Formula & Symmetry & System & Functional & Remark & Result \\
\hline
Zn2AlVO5 & P321 & - & ML-r2SCAN meta-GGA & - & G-modulus 68 GPa \\
Ta$_3$B$_2$Sb & P4$_1$32 & - & ML-r2SCAN meta-GGA & - & G-modulus 129 GPa \\
BaPd6Ge4 & P-6m2 & - & ML-r2SCAN meta-GGA & - & plasma frequency 3.61 eV \\
Rb2MgCl4 & Pnma & (100) surface, from the bulk band edges & ML-HSE06 hybrid DFT & - & ionization potential 7.38 eV \\
YAs5O14 & C2/c & interstitial O & ML-r2SCAN with HSE06 band edges & further charges may be stable & (-1/0) charge transition level above the VBM 2.71 eV \\
Fe & Pm$\bar{3}$n & S at infinite dilution & ML-r2SCAN meta-GGA & - & enthalpy of solution from the pure element 0.38 eV \\
BaTlClF3 & C2/c & - & ML-HSE06 hybrid DFT & - & estimated energy gap 3.52 eV \\
(Te,Al)O$_x$-inserted amorphous SiO$_2$/HfO$_2$ (inserted cations: 75% Te, 25% Al) & - & - & ML-r2SCAN meta-GGA & a learned potential made the glass; this method failed a lab check; the HfO2 is largely crystalline & V$_{th}$ shift -0.661 V \\
Na3AlB4O9 & P21/m & neutral O vacancy, O-rich & ML-r2SCAN meta-GGA & - & E$_f$ 6.18 eV \\
Sc$_2$RhPt & Fm$\bar{3}$m & - & ML-r2SCAN meta-GGA & - & G-modulus 35.4 GPa \\
Pm-3m TiIr3(100) on Cmce Ba5Sb4(100) & - & - & ML-r2SCAN+rVV10 with HSE06 band edges & this method failed a lab check & n-type SBH 0.36 eV \\
Th$_3$La$_{12}$As$_{14}$S$_4$ & I$\bar{4}$2d & - & ML-r2SCAN+rVV10, from the Fermi surface & - & average plasma frequency 1.87 eV \\
Al$_4$Ni$_2$YLa & Amm2 & - & ML-r2SCAN meta-GGA & - & plasma frequency 3.36 eV \\
PtS & F$\bar{4}$3m & Pt–S exchange defect, charge: 0 & ML-r2SCAN+rVV10 & - & site-exchange energy for two neighboring atoms 3.43 eV \\
amorphous aluminum germanium titanium oxide (Ge/(Al+Ge+Ti) = 0.22, Ti/(Al+Ge+Ti) = 0.21) & - & - & ML-HSE06 hybrid DFT & a learned potential made the glass & estimated gap with tail states 4.54 eV \\
P21/m Ir4Si5(100) on P-62m CaAgP(10-10) & - & - & ML-r2SCAN+rVV10 & this method failed a lab check & work of separation (WoS) 2.39 J/m² \\
interface of SrTiO$_3$ with Ca$_{0.5}$Pb$_{0.5}$SnO$_3$ (substrate: SrSnO$_3$(001)) & - & - & an ML model of a dielectric-dependent hybrid with spin–orbit coupling & this method failed a lab check & hole barrier from SrTiO$_3$ into Ca$_{0.5}$Pb$_{0.5}$SnO$_3$ -0.34 eV \\
RhSn on GaN(10-10) & - & - & ML-r2SCAN with HSE06 band edges & this method failed a lab check & n-type SBH 1.34 eV \\
Bi$_3$Au electrode on a-HfO$_2$ & - & - & ML-r2SCAN meta-GGA & a learned potential made the glass; this method failed a lab check & gate electrode EWF 4.37 eV \\
Ni$_4$Mg$_2$SeSb & P4/mmm & - & ML-r2SCAN, quasi-harmonic to first order & - & direction-averaged linear expansion coefficient α$_L$(300 K) computed with the r2SCAN functional 20.3 ppm/°C \\
Zr$_3$Ba$_4$O$_{10}$ & Pbca & - & ML-r2SCAN meta-GGA & - & G-modulus 66 GPa \\
amorphous La73Ti21Nb6 oxide & - & - & ML-r2SCAN meta-GGA & a learned potential made the glass & DC dielectric constant 25.0 \\
Sn$_2$CrSe$_4$ & Pbam & - & ML-PBEsol with spin–orbit coupling & - & electron-phonon resistivity at 300 K 119 μΩ·cm \\
Fe(110)–single-layer SnS$_2$ interface & - & - & ML-r2SCAN+rVV10 & - & unrelaxed W$_{sep}$ 5.84 J/m² \\
BiScSe$_{3}$ & R3m & substitutional samarium impurity at the scandium site, growth conditions giving the lowest defect formation energy & ML-r2SCAN+rVV10 with HSE06 band edges & further charges may be stable & defect formation energy E^f for a mid-gap Fermi level 0.41 eV \\
crystalline HfYC$_2$ electrode on a-Al$_2$O$_3$, with 7 interfacial O atoms per nm² & - & - & ML-r2SCAN meta-GGA & a learned potential made the glass & rigid work of separation 1.95 J/m² \\
AlAgTeS & Cc & (1 1 $\bar{2}$) surface plane & ML-r2SCAN+rVV10 & - & ionization potential 5.70 eV \\
gallium in hexagonal close-packed cobalt at 550 K & - & - & ML-r2SCAN meta-GGA & - & intergranular segregation free energy -0.17 eV \\
Sr7Al7SiW2I7O48 & P21 & - & ML-HSE06 hybrid DFT & - & heat of formation -1.89 eV per atom \\
AuAl$_2$ contact to 6H-SiC(000$\bar{1}$) & - & - & ML-r2SCAN meta-GGA & - & specific interfacial energy 1.95 J/m² \\
Au$_4$PtRu$_2$Al$_3$Ti & P$\bar{3}$m1 & - & ML-r2SCAN meta-GGA & - & K$_0$ 174 GPa \\
interface of Mg$_{0.25}$Zn$_{0.75}$O with GaN (substrate: GaN(10$\bar{1}$0)) & - & - & ML-HSE06 with spin–orbit coupling & this method failed a lab check & hole barrier from Mg$_{0.25}$Zn$_{0.75}$O into GaN -0.16 eV \\